Approximate values from a learned model (not simulated directly).

| Crystal | Space group | Method | Result |
|---|---|---|---|
| tetragonal GaNi6Nb | P4/mmm | ML-r²SCAN | L* 83.7 |
| cubic AlNiY4 | F-43m | ML-r²SCAN | cohesive energy Ec including the spin-orbit interaction 4.41 eV atom⁻¹ |
| trigonal Au5PdNiFe4Ga5Ti2 | P-3 | ML-r²SCAN | V/N 15.2 A^3/atom |
| monoclinic InY2SrO | Cc | ML-r²SCAN | reflectance at 650 nm 51.2 % |